* Mg (0001)/W2C (111): ML-r2SCAN+rVV10 (remark: this method failed a lab check) interfacial cleavage energy 2.49 J/m2